amorphous Se71La29 oxynitride with 33% N | ML-r2SCAN (remark: a learned potential made the glass) | predicted electronic band gap taking tail states into account: 2.44 eV
NaAgIn2S4 (I-4, no. 82) | ML-r2SCAN+rVV10 | ΔHf: -0.80 eV per atom
Ga4Sb3Se (Pm-3m, no. 221), (110) surface plane | ML-r2SCAN+rVV10 | surface energy σ: 0.50 J m⁻²
melt-quenched amorphous La–Te–Ti–O (19.4 at.% La, 10.6 at.% Te, 6.6 at.% Ti and 63.4 at.% O) | ML-r2SCAN with HSE06's shift (remark: a learned potential made the glass; this method failed a lab check) | predicted Eg (Tauc): 3.93 eV
Bi6Ge2O3Pa (C2/m, no. 12), (31-1) surface plane | ML-r2SCAN | surface energy σ: 0.29 J m⁻²
LaSF (Cmc21, no. 36), V_F center | ML-DD-RSH-CAM (remark: further charges may be stable) | (1−/0) defect level above the top of the valence band: 3.60 eV
ZrCoSi (P4/nmm, no. 129), V_Zr (q = 0) center, under zirconium-rich conditions | ML-r2SCAN | E_form: 4.48 eV
CdSi on amorphous ZrO2 | ML-r2SCAN (remark: a learned potential made the glass; this method failed a lab check) | effective workfunction Φ_eff: 3.93 eV
SiC (P3m1, no. 156), B_C center | ML-HSE06 (remark: further charges may be stable) | (1−/0) defect level above the top of the valence band: 0.77 eV
Os(0001)/delafossite-type PtCoO2(11−20) stack | ML-r2SCAN+rVV10 (remark: this method failed a lab check) | work of separation: 3.03 J m⁻²
melt-quenched amorphous Ti–W–O–N (18.8 at.% Ti, 12 at.% W, 60.2 at.% O and 9 at.% N) | ML-r2SCAN (remark: a learned potential made the glass) | static k value: 21.7
ordered Ba0.25Sr0.75F2 (Pm-3m, no. 221) | ML-r2SCAN | hole mass: 3.8 m_e
BiBS3 (P21/m, no. 11), Bi_B center, under the most favorable growth conditions for the defect | ML-r2SCAN+rVV10 with HSE06 band edges (remark: further charges may be stable) | defect formation energy E^f for a mid-gap Fermi level: 0.80 eV
Mg4Ni5Pd4Ru5 (Immm, no. 71) | ML-PBEsol + spin-orbit coupling | bulk resistivity at room temperature: 34.8 μΩ cm
Ag2HgSiSe4 (Pmn21, no. 31), Hg_Ag center | ML-r2SCAN with HSE06 band edges (remark: further charges may be stable) | (1−/0) defect level above the top of the valence band: 1.17 eV
Ba(AsH6)(BH4) (Pnma), (210) surface | ML-r2SCAN | ionization potential (IP): 6.93 eV
NaBiTi2O6 (R3, no. 146), (10-11) surface plane | ML-r2SCAN | surface energy σ: 0.94 J m⁻²
Mg4Nb2O9(0001)/Ba2ZrS4(001) heterostructure | ML-r2SCAN+rVV10 with HSE06 band edges | valence band offset of the film with respect to the substrate: -1.96 eV
HfTi11Mn2N7 (R-3, no. 148) | ML-r2SCAN | elastic shear modulus: 122 GPa
Al2VFeBi2S6O3 (Pc, no. 7) | ML-HSE06 | predicted VBM–CBM gap: 1.67 eV
AlGaAs2(001)–ScGe interface | ML-r2SCAN with HSE06 band edges (remark: this method failed a lab check) | Schottky barrier Φn: 0.65 eV
gamma-Bi2MoO6 | ML-r2SCAN | hole mass: 3.5 m_e
RuO2(110)/Ba3TiS5(001) junction, lattice match 2 | ML-r2SCAN+rVV10 (remark: this method failed a lab check) | work of separation: 1.38 J m⁻²
Zr2TiNi2 (P4/mbm, no. 127), (100) surface plane | an ML model of the study of adsorption in HSE06+D4 (starting from r2SCAN's structures) | HSE06+D4 adsorption energy of sulfur: -3.84 eV
Ti (P63/mmc), dilute Co solute | ML-r2SCAN | E_sol relative to the pure solute element: 0.61 eV
CaCuN (Cmcm, no. 63), La_Ca center | ML-PBE0 (remark: further charges may be stable) | (0/1+) defect level above the top of the valence band: 1.15 eV
C14H28N2O4 (P-1, no. 2), V_C (q = 0) center, under carbon-rich conditions | ML-r2SCAN | E_form: 0.45 eV
Te8As4SO (Cm, no. 8) | ML-r2SCAN | r2SCAN high-frequency relative permittivity: 17.0
Pt(111)/monolayer MoS2 | ML-r2SCAN+rVV10 | work per unit area to rigidly separate the interface: 1.22 J m⁻²
interface of NaTaO3 with YAlxIn1−xO3 (x = 0.25), coherently strained to (001)-oriented SrTiO3 | an ML model of a dielectric-dependent hybrid + spin-orbit coupling (remark: this method failed a lab check) | conduction band offset of the second layer with respect to the first layer: 1.37 eV
YFeGe2O7 (P21/c, no. 14), (010) surface plane | ML-r2SCAN+U+rVV10 | ionization potential (IP): 7.05 eV
AlZn8In8Ga7 (Amm2, no. 38) | ML-r2SCAN | predicted VBM–CBM gap: 0.00 eV